1. Ba2Sr2Al2AsAu4 (C2/m): ML-hybrid DFT (HSE06) estimated VBM–CBM gap 0.00 eV
2. HfGeO4 (Cmmm): ML-GW (G0W0 from r2SCAN) estimated VBM–CBM gap 4.34 eV
3. LaSi3B3O12 (P-1): ML-hybrid DFT (HSE06) estimated VBM–CBM gap 7.39 eV
4. C3H4CdICo3S (P21/c): ML-hybrid DFT (HSE06) estimated VBM–CBM gap 1.94 eV
5. Be2InGeSiN5 (P21): ML-DD-RSH-CAM with spin-orbit coupling estimated VBM–CBM gap 4.87 eV
6. Al4Ag9Sn3Ge3Sb (Pm): ML-hybrid DFT (HSE06) estimated VBM–CBM gap 0.00 eV
7. RbMn6(P3O10)(P2O7)2 (P21/m): ML-hybrid DFT (HSE06) estimated VBM–CBM gap 5.10 eV
8. Cs5Rb9Mg4Sn2Cl26 (C2/c): ML-hybrid DFT (HSE06) estimated VBM–CBM gap 4.39 eV
9. Bi2Sn2Se5 (P-3m1): ML-GW (G0W0 from r2SCAN) estimated VBM–CBM gap 0.57 eV
10. Hf2Ti2Sn3Ge (C2): ML-hybrid DFT (HSE06) estimated VBM–CBM gap 0.00 eV
11. CsRb2Pb24Br27O12 (P-1): ML-hybrid DFT (HSE06) estimated VBM–CBM gap 3.40 eV
12. Sr2Pb2SmFe3O8 (P4/mmm): ML-hybrid DFT (HSE06) (remark: 4f levels left out) estimated VBM–CBM gap 0.85 eV